- Zr₄GeN₃(101̄4) (R3̄m, no. 166): ML-r2SCAN E_vac − EF 2.95 eV
- KMn2S4 (P21/m), (12-2) surface: ML-PBEsol E_vac − EF 4.58 eV
- GdYP4IrRh3 (P4/nmm), (001) surface: ML-r2SCAN E_vac − EF 3.27 eV
- WZr₂N(110) (Immm, no. 71): ML-r2SCAN E_vac − EF 3.75 eV
- Mo4CaC4 (C2/m), (201) surface: ML-r2SCAN E_vac − EF 3.45 eV
- SnAl₂Y₆(011) (Immm, no. 71): ML-r2SCAN E_vac − EF 3.47 eV
- GaFe₇(100) (I4/mmm, no. 139): ML-r2SCAN E_vac − EF 4.71 eV
- Ba₃Ge₂Si(001) (Pnma, no. 62): ML-r2SCAN E_vac − EF 2.28 eV
- Fe2CoNi (Pmmm), (011) surface: ML-r2SCAN E_vac − EF 4.49 eV
- AlPd₃Sc₂(010) (Cmmm, no. 65): ML-r2SCAN E_vac − EF 3.91 eV
- Ir₃VCa₈Sr₂₄O₈(101̄0) (P6₃mc, no. 186): ML-r2SCAN+rVV10 E_vac − EF 2.59 eV
- NaCu3 (I4/mmm), (100) surface: ML-r2SCAN E_vac − EF 3.11 eV
- SnMgY₂(111) (P4/mmm, no. 123): ML-r2SCAN E_vac − EF 3.65 eV
- Ag2Mo3OSe6 (P-62m), (11-21) surface: ML-r2SCAN E_vac − EF 5.03 eV
- Sn5Sb4Se (I4/mmm), (321) surface: ML-r2SCAN E_vac − EF 4.36 eV
- Ga₅Pt₃(112̄8) (P6₃/mmc, no. 194): ML-r2SCAN E_vac − EF 4.46 eV
- Ca3OsBO2N (P4/nmm), (111) surface: ML-r2SCAN+rVV10 E_vac − EF 2.61 eV
- Y₃Cu₃Ge₈Ir₁₂Pd₄(110) (F4̄3m, no. 216): ML-r2SCAN E_vac − EF 4.42 eV
- Fe₁₀ZrY(102) (Pmmm, no. 47): ML-r2SCAN E_vac − EF 3.79 eV
- Si₃Cr₂Ga(101) (P4/mmm, no. 123): ML-r2SCAN E_vac − EF 4.59 eV
- Au₁₀RuNiFeMg₂(101) (Imm2, no. 44): ML-r2SCAN E_vac − EF 4.74 eV
- CsWO3 (Pm-3m), (221) surface: ML-r2SCAN+rVV10 E_vac − EF 2.52 eV
- AuCo₂Fe₂(112̄0) (R3̄m, no. 166): ML-r2SCAN E_vac − EF 4.81 eV
- BiSc₂S(101̄1) (P6₃/mmc, no. 194): ML-r2SCAN+rVV10 E_vac − EF 4.02 eV
- SiWRu2 (Fm-3m), (110) surface: ML-r2SCAN E_vac − EF 4.79 eV
- SAg(102) (P4/mmm, no. 123): ML-r2SCAN E_vac − EF 5.33 eV
- Au₂LaGe₂(103) (I4/mmm, no. 139): ML-r2SCAN E_vac − EF 4.07 eV
- RhIn5 (Pmma), (011) surface: ML-r2SCAN E_vac − EF 4.06 eV
- BiSnPt₅(211) (I4/mmm, no. 139): ML-r2SCAN E_vac − EF 4.58 eV
- GaAgTe(001) (P2/c, no. 13): ML-r2SCAN+rVV10 E_vac − EF 4.58 eV
- Ag3Au2Sn (Fddd), (111) surface: ML-r2SCAN E_vac − EF 4.48 eV
- MoCrB(130) (Cmcm, no. 63): ML-PBEsol E_vac − EF 4.85 eV